Estimated by a model fitted to DFT

{"compound": "ZB gallium arsenide", "system": "(In(Ga)–C(i)) defect complex", "method": "surrogate HSE06", "association energy (energy released on pairing) for Fermi energy at the conduction band edge [eV]": 0.14}
{"compound": "wurtzite GaN", "space_group": "P63mc", "system": "Cl on N's site next to Si on N's site", "method": "ML-predicted HSE06", "association energy (energy released on pairing) for Fermi energy at the valence band edge [eV]": -1.17}
{"compound": "zincblende cadmium telluride", "system": "zirconium interstitial migration, +4 charge state", "method": "estimated r2SCAN", "migration barrier [eV]": 1.41}
{"compound": "tetragonal rutile tin dioxide", "system": "(W(Sn)–Be(i)) defect complex", "method": "surrogate HSE06", "association energy (energy released on pairing) for W(Sn)^{•} + Be(i)^{••} → (W(Sn)–Be(i))^{•••} [eV]": -0.64}